Estimates, from a fitted model

Columns: ML-estimated shear modulus [GPa]; ML-estimated Debye temperature [K]
ErTmAl2: 40.6, 279
Cu0.5Fe0.5Cl: 13.6, 213
Ho2SrAl2O7: 111, 583
Na2Cd3(GeSe4)2: 11.7, 176
YTi3Be36Ag2: 106, 813
MnZrCu2: 47.8, 322
Mn2.698Ni0.142O4: 56, 490
CsPb1.75Sn0.25Br5 (I4/mcm): 7.2, 112
La2BrFe9: 40.4, 297
Ti0.885Cr0.1064Mo0.0056O0.0018: 40.5, 340
La0.8Ga0.2Hg: 20.1, 151
germanous oxide: 32.5, 380
Zn0.73Cd0.27S: 27.5, 300
Ga0.98Al0.02N: 117, 632
ScNV: 105, 592
Tm6Hf6VRhO25: 79, 418
thulium(III) hydride: 57, 426
RuGaCu2: 66, 346
CuGe12: 37.7, 319
ErPd4K: 40.2, 241
CeSi7Au3: 54, 319
Ga3Hg2: 14.0, 150
B6Ge: 60, 628
Te5Si3: 9.3, 145